Surrogate-model predictions

With ML-estimated DFT-HSE06, we obtain for substitutional S on the C site next to substitutional Cl on the C site (S_C–Cl_C) in 4H-carborundum (remark: shallow levels aren't counted) an E(0/1-) - E_VBM of 3.02 eV.

With ML-estimated DFT-HSE06, we obtain for a Co interstitial defect next to a C interstitial defect (Co_i–C_i) in hexagonal boron nitride a pairing energy (isolated defects minus complex) for (C_i–Co_i)²⁺ from C_i¹⁺ + Co_i¹⁺ of 0.41 eV.

With surrogate DFT-HSE06, we obtain for migration of the Br_O–V_O pair in Al2O3 (aluminium oxide) [R-3c] (corundum, q=+1) a migration barrier of 4.69 eV.

Calculations on the O self-interstitial next to substitutional Na on the Hf site (O_i–Na_Hf) in monoclinic hafnium dioxide [P21/c] with ML-estimated DFT-HSE06 (remark: shallow levels aren't counted) yield an E_CBM - E(1+/0) of 4.66 eV.